ML-r2SCAN+U predicts that MnRh2O6 [P42/mnm] (remark: without LO-TO splitting) has a top optical phonon of 734 cm-1.
ML-r2SCAN+rVV10 with HSE06 band edges gives monolayer HfSe2 on Tl(0001) (remark: this method failed a lab check) an electron barrier of 0.2 eV.